These calculated values have been blurred a little, so none is exact.

The valence-band edge of the film above that of the substrate that approximate r2SCAN+rVV10 with HSE06 band edges assigns to the hexagonal CuAlO2(10-10)/tetragonal Si3Ge(110) [diamond structure (100)] interface is about -1.2 eV.
The short answer is that the approximate DFT-HSE06 (+/0) defect level below the bottom of the conduction band for a complex of silver on the zinc site and fluorine on the oxygen site in zinc oxide is about 1.74 eV.
The approximate DFT-r2SCAN prediction for the energy to transfer the dopant from the GaAs interior to the interface of a substitutional Mg impurity (Al or Ga site) at the Al0.5Ga0.5As/GaAs(001) interface (0.78×10¹⁴/cm²) is 0.01 eV.
The pair binding energy (energy released on pairing) for (Zn_{Al}-Va_{O})^{-} formed from Zn_{Al}^{-} + Va_{O}^{0} that approximate PBE0 assigns to a complex of zinc on the aluminum site and a vacant oxygen site in α-alumina (R-3c) is about 1.34 eV.
The approximate DFT-r2SCAN prediction for the grain boundary segregation energy per defect of the Ru (10-14) GB + Cl interstitial (site #2) is -3.26 eV.
Here the migration barrier for 3D percolation for cobalt-vacancy-assisted migration of cobalt-site tantalum in fluorite-type cobalt disilicide is given by approximate DFT-r2SCAN as about 3.10 eV.
System: crystalline Ti on amorphous ZrO2 with 4.5 O/nm² between them (remark: a learned potential made the glass); functional: approximate DFT-r2SCAN; unrelaxed work of adhesion: 4.6 J/m².
Within the approximate DFT-HSE06 approximation, the pair binding energy (energy released on pairing) for neutral defects for a complex of carbon on the silicon site and an oxygen interstitial defect in beta-silicon nitride (remark: C_Si–O_i(0) can rearrange into a lower defect; C_Si–O_i can rearrange into a lower defect) takes the value 1.5 eV.
For reference, the approximate DFT-r2SCAN grain boundary segregation energy per defect for the Mo Σ11(332) grain boundary with C at interstitial site 3, C substituted at the loose site and O substituted at the tight site is about -0.7 eV.
[approximate HSE06+SOC] The segregation energy with respect to a bulk site for B substituting for Ge in plane 3 (site 5, 2 Ge and 2 Si neighbors) at the a-Ti0.50(Si,Ge)0.50/Si0.5Ge0.5 interface, wide sample 7 is about -0.64 eV.
Next is 1L-Bi2Te3/1L-PbI2, where approximate r2SCAN+rVV10 with HSE06 band edges puts the conduction-band edge of the top layer above that of the bottom layer at -0.70 eV.
At the approximate DFT-HSE06 level, the (4+/2+) defect level below the bottom of the conduction band for a complex of sulfur on the oxygen site and a vacant oxygen site in monoclinic gallium oxide is 2.80 eV.
Turning to an orthorhombic Co2Si(001)/trigonal Ta2C(01-11) stack, the approximate r2SCAN+rVV10 work of separation (WoS) amounts to 3.91 J/m².
The predicted energy to transfer the dopant from the InP interior to the interface for a substitutional O impurity (As or P site) at the In0.5Al0.5As/InP(001) interface (1.43×10¹⁴/cm²), using approximate DFT-r2SCAN, is -0.3 eV.
Note that the approximate DFT-r2SCAN solute segregation energy at the strongest trapping site for Na dissolved in Co (hcp) at 600 K is about -0.85 eV.
Method: approximate DFT-r2SCAN; property: unrelaxed work of adhesion; structure: the amorphous HfSiO4–largely disordered Cu3Sr interface, interfacial oxygen 7 nm⁻² (remark: a learned potential made the glass); value: about 1.53 J/m².
When Fm-3m Cs2SnCl6(110) on F-43m CdS(110) is treated with approximate r2SCAN+rVV10 with HSE06 band edges, the conduction-band edge of the film above that of the substrate is about -0.1 eV.
